A machine-learned model estimated all of the following values to approximate the stated functional; they are not calculations or measurements. Some random noise has been added.

The entry for a Ta–O defect pair ($\mathrm{Ta_{i}}$–$\mathrm{O_{i}}$) in diamond cubic silicon (Fd-3m) records the ML-predicted HSE06 hybrid DFT E$_{bind}$ (energy released on pairing) for neutral defects as about 0.6 eV.
For the interfacial segregation energy of the Pt2Sn3/Si (111) heterointerface hosting an interstitial Mn atom (remark: an idealized interface), ML-predicted r2SCAN meta-GGA yields about -1.62 eV.
At the ML-predicted r2SCAN meta-GGA level, the best-site segregation energy (interface minus semiconductor interior) for the Pd_i defect at an interface site in the Sn (white tin)/Si (110) stack (remark: an idealized interface) is -1.7 eV.
Modelling Hf (0001) deposited over an amount of O equivalent to 0.27 ML on Mo-ended Mo3Si (110) (A15 type) (remark: this method has passed no lab check, and failed one on pairs that react) with ML-predicted r²SCAN+rVV10, one finds that the separation energy per unit area (after relaxation, impurity kept on the side that minimizes the energy) is 3.46 J/m^2.
With exchange and correlation described by ML-predicted HSE06 hybrid DFT, the binding energy (positive if they attract) (between neutral defects) for Cu on Si's site next to Sb on C's site in 3C-SiC (F-43m) is about 4.00 eV.
Method: ML-predicted r2SCAN meta-GGA; property: segregation energy; structure: substitutional Mg at the interface that Ge (110) forms with NbGe2 (CrSi2 type) (remark: an idealized interface); value: -1.77 eV.
The value we adopt for the ML-predicted HSE06 hybrid DFT binding energy of the complex (energy cost of separating the pair) for neutral pair from neutral constituents of Ni on Si's site next to interstitial Ni in diamond cubic Si (Fd-3m) is 1.68 eV.
In the ML-predicted HSE06 hybrid DFT description of diamond-cubic Ge (Fd-3m) containing Zn at an interstitial site attached to a dopant-vacancy complex of composition C4V (remark: all defects neutral), the interstitial-to-cluster binding energy is 4.5 eV.
ML-predicted HSE06 hybrid DFT puts the binding energy of the complex (neutral defects, energy cost of separating the pair) for Sr_Si-B_i in diamond cubic elemental silicon at about 3.3 eV.
We consider a defect pair of Al replacing Ca and a vacancy on the Ca sublattice in cubic CaF2 (calcium fluoride) (Fm-3m), for which the ML-predicted HSE06 hybrid DFT pairing energy (energy released on pairing) for neutral pair from neutral constituents is 6.29 eV.
For a vacancy with three C and one S on neighbouring lattice sites in Ge, the total complex binding energy (summed formation energies of the neutral constituents minus that of the neutral cluster) expected from ML-predicted HSE06 hybrid DFT is about 2.8 eV.
Using ML-predicted HSE06 hybrid DFT, we find that the binding energy (positive if they attract) (between neutral defects) for the Al interstitial neighboring substitutional Al in diamond-cubic Ge is 1.35 eV.
In ML-predicted r²SCAN+rVV10, the relaxed separation energy per unit area associated with a film of W (110) on TaN-ended Ta2N (10-11) (ε-Fe2N type) with a sheet density of 9.9e14 C atoms per cm² at the interface (remark: this method has passed no lab check, and failed one on pairs that react) is 3.3 J/m^2.
We consider Si-ended CoSi (111) (FeSi type) coated with NiAl (110), with 1.1e15 O atoms per square centimetre at the boundary (remark: not checked against measurements), for which the ML-predicted r2SCAN meta-GGA interfacial work of separation (both surfaces relaxed, impurity retained by the one that binds it more strongly) is 1.2 J/m^2.
Our ML-predicted r2SCAN meta-GGA estimate of the segregation energy (energy change on moving the dopant from inside the semiconductor to its most stable interface site) for the Pt interstitial in the interfacial region of ScPt3/Si (001) (remark: an idealized interface) is -1.7 eV.
